Estimates, from a fitted model

Columns: ML-estimated Debye characteristic temperature [K]; ML-estimated volume modulus [gigapascals]; ML-estimated melting point [kelvin]; ML-estimated enthalpy of formation [eV/atom]; ML-estimated room-temperature thermal conductivity [W m⁻¹ K⁻¹]
K4Sc2O5 390 60 1500 -2.63 2.48
B0.02Ga0.98As 350 76 1400 -0.39 18.7
Hf3Mn2Ni6B5 460 224 1800 -0.59 17.8
Mo8N7 620 354 2100 -0.46 22.4
YAgIn 250 77 1300 -0.50 18.4
Mo0.88Zr0.12B2 790 277 2600 -0.49 46.9
NbHfTiVSc 230 96 1600 -0.06 14.9
Au5Se3 100 39.8 860 0.01 2.15
EuBr3 150 23.8 880 -2.03 1.14
Pr4Pd2O 170 73 1300 -1.35 2.34
Nb2Ni [I4/mcm] 360 201 1700 -0.15 13.8
Ca3.58Dy0.42Bi3 190 41.8 1600 -0.98 0.86
SrNbSe2 270 70 1800 -1.39 2.36
TbDyNdNi3 210 71 1200 -0.36 17.8
NiGa2Sb2 270 77 910 -0.27 22.3
Y5Pt2Ga4 [Pbam] 280 86 1600 -0.94 7.9